# Values estimated by a neural network for materials that may not exist (not simulated directly)

Task: estimate the ML-r2SCAN with HSE06 band edges result for a copper interstitial in CuLaO$_{2}$ in R-3m (remark: further charges may be stable).
Answer: transition level above valence band (0/-1) 2.90 eV

Q: What does ML-HSE06 give for AgBi$_{5}$Se$_{8}$ in F-43m?
A: The predicted band gap is 1.44 eV.

Task: estimate the ML-r2SCAN with HSE06 band edges result for Mg on La's site in LaVO4 in I41/amd (in the growth that favours it most) (remark: further charges may be stable).
Answer: formation energy with Fermi level in mid gap 2.03 eV

Task: estimate the ML-r²SCAN result for AgO$_{8}$V$_{3}$ in P2$_{1}$/m.
Answer: static permittivity 24.4